{"compound": "PdCuGe", "space_group": "P4/nmm", "method": "ML-r²SCAN", "reflectivity at 650 nm [%]": 64.0}
{"compound": "Bi14SbP4Se6S6", "space_group": "P1", "method": "ML-r2SCAN+rVV10", "reflectivity at 650 nm [%]": 49.3}
{"compound": "Y2W2Ge2C", "space_group": "C2/m", "method": "ML-r²SCAN", "reflectivity at 650 nm [%]": 47.2}
{"compound": "Pd3Zn4", "space_group": "Immm", "method": "ML-r²SCAN", "reflectivity at 650 nm [%]": 67.7}
{"compound": "Fe5Zn13", "space_group": "Cmmm", "method": "ML-r²SCAN", "reflectivity at 650 nm [%]": 55.8}
{"compound": "Y2Ta3AsS3", "space_group": "Cm", "method": "ML-r²SCAN", "reflectivity at 650 nm [%]": 44.3}
{"compound": "MgZn2Si3Se2S4", "space_group": "P4/mmm", "method": "ML-r²SCAN", "reflectivity at 650 nm [%]": 24.1}
{"compound": "La5Zn6Ag2Ir3Au6", "space_group": "Cmc21", "method": "ML-r²SCAN", "reflectivity at 650 nm [%]": 59.2}